Estimates, from a fitted model

For each compound: ML-estimated highest Γ-point phonon frequency [cm⁻¹]; ML-estimated Vickers hardness H_V [GPa]; ML-estimated thermal conductivity [W/m·K]; ML-estimated compression modulus [GPa]; ML-estimated volume per atom [Å³]
PtAs6 is 270, 5.1, 2.9, 100, 20
GdSi$_{2}$I$_{11}$ is 380, 0.95, 0.61, 12, 42
Eu$_{3}$Mn$_{7}$O$_{17}$ is 740, 10.8, 2.6, 160, 11.0
Lu$_{0.6}$Fe$_{0.4}$N$_{0.99}$ is 650, 11.3, 7.3, 160, 12.3
Cs2F6Ru is 610, 2.03, 1.0, 19, 19.2
Ba$_{2}$CuCl$_{2}$O$_{2}$ is 480, 2.86, 2.6, 55, 20
HgGeBr$_{4}$Cl$_{2}$ is 340, 0.72, 0.57, 13, 31
Gd$_{2}$SF$_{4}$ (space group C2/c, No. 15) is 490, 4.38, 2.2, 100, 14.7
SrAg$_{2}$Mo$_{2}$O$_{8}$ is 870, 2.90, 1.0, 65, 14.5
La$_{1.4}$Ce$_{0.6}$C$_{2.566}$ (space group I$\bar{4}$3d, No. 220) is 980, 6.5, 2.3, 90, 18.1
SnSbBr$_{7}$ is 230, 0.61, 0.53, 11, 36
CoI$_{3}$ (space group R$\bar{3}$, No. 148) is 220, 1.35, 1.1, 15, 33
Pr$_{2}$Ir$_{1.3}$Pd$_{0.7}$O$_{7}$ is 680, 8.7, 2.8, 150, 12.9
Pb$_{0.5}$Cd$_{0.5}$F$_{2}$ is 350, 1.39, 1.2, 73, 15.3
BaP$_{0.6}$B$_{5.4}$ is 1100, 25.5, 14, 130, 11.7
MnClO$_{2}$ is 840, 3.75, 4.7, 29, 16.1
H$_{7}$N$_{10}$O is 3500, 0.88, 1.8, 12, 9.3
YRb2KF6 is 460, 1.11, 1.5, 32, 19.9
Mg$_{2}$As$_{0.6}$P$_{1.4}$O$_{7}$ (space group C2/m, No. 12) is 1200, 7.0, 3.7, 110, 11.0
SrFe$_{2}$Se$_{3}$ (space group Pnma, No. 62) is 280, 1.56, 1.8, 36, 24
Cs5Nb2Cl9O4 is 820, 1.09, 0.55, 14, 29
Be(GaS$_{2}$)$_{2}$ is 510, 4.88, 5.8, 62, 19.2
Ge$_{2}$H$_{2}$O$_{3}$ is 2100, 2.15, 2.2, 18, 13.3
Ca$_{3}$Mo$_{2}$O$_{9}$ (space group R$\bar{3}$c, No. 167) is 910, 4.19, 2.6, 70, 13.8